Surrogate-model predictions

| crystal | functional | remark | result |
|---|---|---|---|
| ScGe2(021)/α-W(110) junction | ML-predicted r2SCAN+rVV10 | - | work of separation per unit area 3.53 J/m^2 |
| MoO3(100)/GaP(100) junction | ML-predicted r2SCAN+rVV10 | - | work of separation per unit area 0.85 J/m^2 |
| AlB2-type YSi2(10-10)/Zr(10-10) junction | ML-predicted r2SCAN+rVV10 | - | work of separation per unit area 3.28 J/m^2 |
| TiSi(210)/TbN(100) junction | ML-predicted r2SCAN+rVV10 | this method failed a lab check: work of separation | work of separation per unit area 2 J/m^2 |
| CaCN2(11-20)/Bi2Te2S(0001) junction | ML-predicted r2SCAN+rVV10 | - | work of separation per unit area 0.33 J/m^2 |
| Fm-3m HfO2(111) on P21/m V2O5(001) | ML-predicted r2SCAN+rVV10 | - | work of separation per unit area 0.53 J/m^2 |
| AcH2(111)/monoclinic BiVO4(010) junction | ML-predicted r2SCAN+rVV10 | this method failed a lab check: work of separation | work of separation per unit area 1.9 J/m^2 |
| Sb(0001)/BiF3(100) junction | ML-predicted r2SCAN+rVV10 | this method failed a lab check: work of separation | work of separation per unit area 0.35 J/m^2 |
| Pnma BaI2(101) on C2/c Nb2O5(100) | ML-predicted r2SCAN+rVV10 | - | work of separation per unit area 0.48 J/m^2 |
| CuAl(001)/Bi2Se3(0001) junction | ML-predicted r2SCAN+rVV10 | this method failed a lab check: work of separation | work of separation per unit area 0.87 J/m^2 |
| Im-3 IrAs3(100) on P4/nmm NdSF(001) | ML-predicted r2SCAN+rVV10 | - | work of separation per unit area 0.71 J/m^2 |
| Ni(100)/CuPN2(101) junction | ML-predicted r2SCAN+rVV10 | this method failed a lab check: work of separation | work of separation per unit area 2.26 J/m^2 |
| R-3c Zr3O(0001) on Fm-3m Li2O(111) | ML-predicted r2SCAN+rVV10 | this method failed a lab check: work of separation | work of separation per unit area 1.36 J/m^2 |
| PdSi(011) covered by Li(110) | ML-predicted r2SCAN+rVV10 | this method has passed no lab check, and failed one on pairs that react | interface separation energy 2.32 J/m^2 |
| Pm-3m SrHg(110) on I-42d CuGaSe2(101) | ML-predicted r2SCAN+rVV10 | this method failed a lab check: work of separation | work of separation per unit area 1.44 J/m^2 |
| LaMg3(100)/Co2Si(001) junction | ML-predicted r2SCAN+rVV10 | - | work of separation per unit area 3.15 J/m^2 |
| AlB2(0001)/SrSn(001) junction | ML-predicted r2SCAN+rVV10 | - | work of separation per unit area 1.38 J/m^2 |
| Cu2ZnSnS4(100)/Cs2S3(010) junction | ML-predicted r2SCAN+rVV10 | - | work of separation per unit area 0.28 J/m^2 |
| P-31m Ta2N(10-10) on Pm-3m FeNi3(110) | ML-predicted r2SCAN+rVV10 | - | work of separation per unit area 4.21 J/m^2 |
| SrMg2Bi2(0001)/Li2Te(111) junction | ML-predicted r2SCAN+rVV10 | - | work of separation per unit area 0.96 J/m^2 |
| V3B2(201)/MgAg(110) junction | ML-predicted r2SCAN+rVV10 | - | work of separation per unit area 2.83 J/m^2 |
| TiPtGe(110)/Co3O4(110) junction | ML-predicted r2SCAN+rVV10 | - | work of separation per unit area 3.55 J/m^2 |
| Ni2Si(101) covered by Fe(110) | ML-predicted r2SCAN+rVV10 | this method has passed no lab check, and failed one on pairs that react | interface separation energy 4.6 J/m^2 |
| NaCl(100)/CdSnP2(100) junction | ML-predicted r2SCAN+rVV10 | - | work of separation per unit area 0.18 J/m^2 |
| Y5Si3(0001)/AlSb(111)B junction | ML-predicted r2SCAN+rVV10 | this method failed a lab check: work of separation | work of separation per unit area 2 J/m^2 |
| HfGe2(021)/AlAs(110) junction | ML-predicted r2SCAN+rVV10 | this method failed a lab check: work of separation | work of separation per unit area 0.91 J/m^2 |
| P4/mbm Hf3Ge2(110) on Pnma GdAlO3(100) | ML-predicted r2SCAN+rVV10 | this method failed a lab check: work of separation | work of separation per unit area 2.66 J/m^2 |
| YGa2(10-11)/InGaP2(100) [zincblende (110)] junction | ML-predicted r2SCAN+rVV10 | this method failed a lab check: work of separation | work of separation per unit area 1.55 J/m^2 |
| Pm-3m NbRh3(110) on P6/mmm TiB2(0001) | ML-predicted r2SCAN+rVV10 | - | work of separation per unit area 6.13 J/m^2 |
| rutile-structured TiO2(101) covered by Ti(0001) | ML-predicted r2SCAN+rVV10 | this method failed a lab check: a work of adhesion's change between two substrates | interface separation energy 3.54 J/m^2 |
| Ru(10-10)/TaAs(103) junction | ML-predicted r2SCAN+rVV10 | - | work of separation per unit area 3.61 J/m^2 |
| F-43m AlSb(110) on F-43m BP(100) | ML-predicted r2SCAN+rVV10 | - | work of separation per unit area 1.64 J/m^2 |